Estimates for ideal, clean interfaces

When Fm-3m Ni (111) on a Pm-3m CsAu (110) substrate is calculated with surrogate r2SCAN+rVV10 (remark: this method failed a lab check: work of separation), the work of separation is 1.33 J/m².
When P63/mmc Hf (10-11) on a Fd-3m MgAl2O4 (110) substrate is calculated with surrogate r2SCAN+rVV10 (remark: this method failed a lab check: work of separation), the work of separation is 2.24 J/m².